Estimates, from a fitted model

For each compound: ML-estimated polycrystalline bulk modulus [GPa]; ML-estimated heat conductivity [W/(cm K)]; ML-estimated volume per atom [Å³]
EuO₄Au₂: 142 0.033 13.46
Zr₂Tb₂O₇: 170 0.020 13.25
Fe₄Sn₈Ca (I4/mmm, #139): 81 0.068 19.85
PdC₂: 136 0.36 10.98
YSc6Si6: 103 0.15 18.88
Rb₂BaC₂O₆: 35.0 0.012 16.54
Fe₄InLiO₈: 164 0.054 10.92
Nb₂Al₂₀La: 98 0.17 17.38
Be₃CuBi₂Te₇: 39.1 0.013 26.9
Te₀.₉₉S₀.₀₁: 19.3 0.018 34.1
CS: 4.15 0.071 24.1
CaCePt3: 123 0.10 20.0
ZnCl: 18.0 0.028 24.3
CuNdTe₂ (P-3m1, #164): 52 0.011 26.7
InGd₂Si₂: 76 0.13 22.0
Ca₁.₀₁Sn₁.₀₁Fe₀.₀₁Si₀.₇₃₅C₀.₂₄₅O₅ (C2/c, #15): 114 0.024 12.27
Zr₁.₀₃Se₁.₃S₀.₇: 36.9 0.057 24.2
P21/m AgLa(CN2)2: 65 0.024 14.58
SnLi₂C (P6₃/mmc, #194): 48.6 0.20 14.93
Co₀.₀₆Mg₁.₉₄MnP₂O₈: 78 0.025 12.40
Sn₂NiAs₃: 85 0.19 20.8
In₄YP₁₂: 65 0.024 20.8
S₂W₅: 212 0.059 15.86
Ir₀.₆₇Co₀.₃₃O₂: 256 0.31 10.44